{"formula": "NiCs₂GeO₄", "sg": "Cmc2₁", "xc": "ML-HSE06", "clamped-ion dielectric permittivity ε(∞)": 3.00}
{"formula": "Ir₆Os₅V", "sg": "Immm", "xc": "ML-r²SCAN", "formation energy [eV atom⁻¹]": -0.13}
{"formula": "Sr3P14", "sg": "P21/c", "case": "(100) surface, from the bulk band edges", "xc": "ML-r²SCAN", "valence band maximum below the vacuum level [eV]": 4.87}
{"formula": "monolayer arsenene on Pd(111)", "xc": "ML-r2SCAN+rVV10 with HSE06 band edges", "remark": "this method failed a lab check", "Schottky barrier to the conduction band [eV]": 0.99}
{"formula": "Y₂HgSe₄", "sg": "Cmcm", "xc": "ML-HSE06", "predicted band gap [eV]": 1.65}
{"formula": "MgSc₂La", "sg": "Fm3̄m", "xc": "ML-r²SCAN", "predicted band gap [eV]": 0.00}
{"formula": "BaMg2MnH8", "sg": "P1", "xc": "ML-r²SCAN", "formation energy [eV atom⁻¹]": -0.31}
{"formula": "amorphous Zr52Ta32Nb16 oxide", "xc": "ML-r2SCAN+rVV10", "remark": "a learned potential made the glass", "modulus of elasticity in tension [GPa]": 112}
{"formula": "CeNaSe₂", "sg": "R3̄m", "xc": "ML-r2SCAN+rVV10", "m_e* [m_e]": 12.3}
{"formula": "ZnₓCd₁₋ₓSe (x = 0.875)/InₓAl₁₋ₓAs (x = 0.4375) heterojunction grown on InP(001)", "xc": "ML-HSE06+SOC", "remark": "this method failed a lab check", "conduction band lineup (In₀.₄₃₇₅Al₀.₅₆₂₅As measured from Zn₀.₈₇₅Cd₀.₁₂₅Se) [eV]": 0.17}
{"formula": "PaCo4In", "sg": "F-43m", "case": "(311) surface", "xc": "ML-r²SCAN", "workfunction [eV]": 3.93}
{"formula": "1L Bi₂Te₃ on an Ag(100) electrode", "xc": "ML-r2SCAN+rVV10", "unrelaxed interfacial cleavage energy [J/m²]": 0.82}
{"formula": "ordered LiAlSe₁.₅S₀.₅", "sg": "C2", "xc": "ML-HSE06", "formation energy [eV atom⁻¹]": -1.28}
{"formula": "CuPd₂Ba₃", "sg": "Pnma", "xc": "ML-r²SCAN", "modulus of rigidity [GPa]": 11.8}
{"formula": "film of orthorhombic CaTiO₃(100) on orthorhombic InVO₄(011)", "xc": "ML-r2SCAN+rVV10 with HSE06 band edges", "valence band lineup (CaTiO₃ measured from InVO₄) [eV]": 0.54}
{"formula": "InBeY₃S₇", "sg": "P6₃", "xc": "ML-r²SCAN", "effective mass of holes [m_e]": 1.14}